According to ML-HSE06 with spin–orbit coupling, the InAlAs (75% In)/InAlAs (68.75% In) heterojunction on InP(001) (remark: this method failed a lab check) has a band offset CBM(In₀.₆₈₇₅Al₀.₃₁₂₅As) − CBM(In₀.₇₅Al₀.₂₅As) of 0.1 eV.

According to an ML model of a dielectric-dependent hybrid with spin–orbit coupling, the β-Ga₂O₃/β-AlGaO₃ heterojunction on β-Al₁.₅In₀.₅O₃(010) (remark: this method failed a lab check) has a band offset VBM(β-Ga₂O₃) − VBM(β-AlGaO₃) of 0.0 eV.

At the ML-HSE06 level, B9 Be2 Rb4 Sc4 Se17 (Pnma, no. 62) shows an ε_∞ of 5.1.

At the ML-r2SCAN level, NiIn2Se4 (Fd-3m) shows a bulk modulus of 66 GPa.

At the ML-r²SCAN+rVV10 level, the ThRh₃(100)/HgF₂(110) interface (remark: this method failed a lab check) shows an ideal work of separation of 3.1 J/m^2.

At the ML-r2SCAN level, Bi3Y on amorphous ZrO2 with 7 O/nm² between them (remark: a learned potential made the glass) shows an unrelaxed work of separation of 3.6 J/m^2.

At the ML-r2SCAN level, Ag₃V on a-SiO₂ (remark: a learned potential made the glass; this method failed a lab check) shows a Φ_m,eff of 4.0 eV.

At the ML-r2SCAN level, amorphous Co₀.₅₁Si₀.₀₉B₀.₄ (remark: a learned potential made the glass) shows a volumetric mass density of 7.1 g cm⁻³.